Surrogate-model predictions

crystal; symmetry; case; functional; remark; result
garnet Y₃Al₅O₁₂; Ia-3d; antimony diffusing interstitially, triply positive; ML-estimated HSE06; -; migration barrier 1.16 eV
rock-salt MgO; Fm-3m; strontium diffusing interstitially, doubly positive; surrogate r²SCAN; -; migration barrier 1.88 eV
wurtzite GaN; P6₃mc; interstitial manganese paired with an aluminum dopant on a gallium site; ML-HSE06; -; complex binding energy (positive if bound) for (Al_Ga-Mnᵢ)⁺² formed from Al_Ga⁰ + Mnᵢ⁺² 0.05 eV
wurtzite ZnO; -; yttrium dopant on a zinc site paired with a silver dopant on a zinc site; surrogate HSE06; -; complex binding energy (positive if bound) for (Ag_Zn-Y_Zn)⁺¹ formed from Ag_Zn⁰ + Y_Zn⁺¹ 0.15 eV
diamond (C); -; substitutional manganese paired with substitutional aluminum; ML-HSE06; shallow levels aren't counted; double acceptor level (−1/−2) above E_v 5.24 eV
wurtzite AlN; P6₃mc; silicon dopant on a nitrogen site paired with a molybdenum dopant on an aluminum site; ML-estimated HSE06; shallow levels aren't counted; triple donor level (+3/+2) above E_v 0.8 eV
wurtzite BeO; P6₃mc; silicon dopant on a beryllium site paired with an iron dopant on a beryllium site; ML-estimated HSE06; shallow levels aren't counted; acceptor level (0/−1) above E_v 7.47 eV
cubic Sc2O3; Ia-3; Al on Sc's site next to Ga on Sc's site; ML-predicted HSE06; -; complex binding energy (positive if bound) for E_F at the CBM 0.19 eV
2H-WSe₂; -; tantalum dopant on a tungsten site paired with a calcium dopant on a tungsten site; surrogate HSE06; shallow levels aren't counted; transition level (−3/−4) above E_v 1.44 eV
hexagonal BN; -; phosphorus dopant on a nitrogen site paired with a gallium dopant on a nitrogen site; estimated HSE06; shallow levels aren't counted; acceptor level (0/−1) above E_v 3.89 eV
monoclinic Ga₂O₃; -; molybdenum dopant on a gallium site paired with a fluorine dopant on an oxygen site; ML-estimated HSE06; shallow levels aren't counted; transition level (+4/+3) above E_v 0.96 eV
zinc-blende ZnS; F-43m; tantalum dopant on a zinc site paired with an iron dopant on a zinc site; ML-HSE06; shallow levels aren't counted; donor level (+1/0) above E_v 2.76 eV
orthorhombic Si₂N₂O; Cmc2₁; hafnium diffusing interstitially, net charge +4; ML-r²SCAN; -; migration barrier 1.55 eV
diamond cubic Si; -; interstitial copper paired with a lattice vacancy; estimated HSE06; -; complex binding energy (positive if bound) for E_F at midgap 1.55 eV
ZB InP; -; interstitial manganese paired with a gallium dopant on a phosphorus site; ML-HSE06; -; complex binding energy (positive if bound) for neutral pair from neutral constituents 1.54 eV
C-type Y₂O₃; -; tantalum dopant on an yttrium site paired with an aluminum dopant on an yttrium site; ML-estimated HSE06; shallow levels aren't counted; donor level (+1/0) below E_c 0.82 eV
monoclinic HfO₂; -; cadmium dopant on a hafnium site paired with a silver dopant on a hafnium site; surrogate HSE06; -; complex binding energy (positive if bound) for neutral pair from neutral constituents 0.79 eV
tetragonal SrTiO₃; I4/mcm; magnesium dopant on a strontium site paired with a hafnium dopant on a titanium site; surrogate HSE06; -; complex binding energy (positive if bound) for neutral pair from neutral constituents -0.08 eV
cubic GaAs; -; scandium dopant on a gallium site paired with a sodium dopant on a gallium site; estimated HSE06; -; complex binding energy (positive if bound) for neutral pair from neutral constituents 0.09 eV
corundum (Al₂O₃); -; interstitial vanadium paired with a bromine dopant on an oxygen site; surrogate HSE06; shallow levels aren't counted; transition level (+4/+3) above E_v 1.96 eV
CaF2; Fm-3m; As on F's site next to Ti on Ca's site; ML-estimated HSE06; shallow levels aren't counted; transition level (+4/+2) above E_v 2.57 eV
4H-SiC; P6₃mc; interstitial manganese paired with a beryllium dopant on a silicon site; ML-estimated HSE06; -; complex binding energy (positive if bound) for neutral pair from neutral constituents 4.92 eV
beta-Si₃N₄; -; strontium dopant on a silicon site paired with a boron dopant on a silicon site; surrogate HSE06; -; complex binding energy (positive if bound) for (B_Si-Sr_Si)⁻² formed from B_Si⁻¹ + Sr_Si⁻¹ 0.55 eV
diamond-cubic Ge; -; interstitial chromium paired with substitutional aluminum; ML-HSE06; shallow levels aren't counted; donor level (+1/0) above E_v 0.41 eV
monoclinic ZrO2; P21/c; In on Zr's site next to Si on O's site; ML-HSE06; shallow levels aren't counted; transition level (+5/+3) above E_v 2.41 eV
cubic GaSb; -; tungsten dopant on a gallium site paired with a tin dopant on a gallium site; estimated HSE06; -; complex binding energy (positive if bound) for (Sn_Ga-W_Ga)⁺¹ formed from Sn_Ga⁺¹ + W_Ga⁰ 0.04 eV
tungstenite (WS₂); P6₃/mmc; silicon dopant on a sulfur site paired with an oxygen dopant on a sulfur site; ML-predicted HSE06; -; complex binding energy (positive if bound) for E_F at midgap 0.11 eV
molybdenite (MoS₂); P6₃/mmc; interstitial iron paired with a nitrogen dopant on a sulfur site; ML-predicted HSE06; shallow levels aren't counted; donor level (+1/0) above E_v 1.03 eV
bixbyite In₂O₃; Ia-3; vacant indium site paired with an arsenic dopant on an oxygen site; estimated HSE06; -; complex binding energy (positive if bound) for (As_O-Va_In)⁺¹ formed from As_O⁺¹ + Va_In⁰ 5.69 eV
GeO2; P3121; Mo migration by the interstitial mechanism, α-quartz, charge +1; surrogate r²SCAN; -; migration barrier 0.77 eV
rock-salt ZrN; Fm-3m; diffusion of nitrogen-site copper via nitrogen vacancies; surrogate r²SCAN; -; migration barrier 3.56 eV
hafnon (HfSiO₄); -; lanthanum dopant on a silicon site paired with a fluorine dopant on an oxygen site; ML-estimated HSE06; -; complex binding energy (positive if bound) for (F_O-La_Si)⁻² formed from F_O⁻¹ + La_Si⁻¹ 0.51 eV